# Learned estimates of DFT results for known or invented materials (not calculations)

According to ML-r²SCAN, GaMnTi₂ (P4/mmm, No. 123) has a shear modulus of 82 GPa.
At the ML-HSE06 level, NaLi2TaO4 (C2/c) shows a predicted band gap of 6.33 eV.